{"formula": "ML Sb2Te3/Cu3Au(111)", "xc": "ML-r2SCAN+rVV10 with HSE06 band edges", "remark": "this method failed a lab check", "n-type Schottky barrier height [eV]": -0.26}
{"formula": "ML BiOBr/PdBi2", "xc": "ML-r2SCAN+rVV10 with HSE06 band edges", "remark": "this method failed a lab check", "n-type Schottky barrier height [eV]": -0.44}